Machine-learning estimates, not calculations

formula, theory, remark, work of separation [J/m²]
ScNiBi(100)/RbF(100), ML-predicted r²SCAN+rVV10, -, 0.54
Rh(111)/Gd3BiO3(20-1), ML-predicted r²SCAN+rVV10, this method failed a lab check: work of separation, 3.2
Al3Sc(111) on BaO-ended BaZrO3(001) (cubic perovskite structure), ML-predicted r²SCAN+rVV10, this method failed a lab check: a work of adhesion's change between two substrates, 0.84
TbTe(100)/LiTa3O8(010), ML-predicted r²SCAN+rVV10, this method failed a lab check: work of separation, 1.04
InBi(102)/Pd3S(001), ML-predicted r²SCAN+rVV10, -, 2.01
Ta2Se(001)/Cu3Au(100), ML-predicted r²SCAN+rVV10, -, 1.19
TlBr(100)/BaSrTi2O6(110) [perovskite (100)], ML-predicted r²SCAN+rVV10, -, 0.49
Fm-3m Co2MnSn(110) on P63/mmc Ti(0001), ML-predicted r²SCAN+rVV10, -, 4.49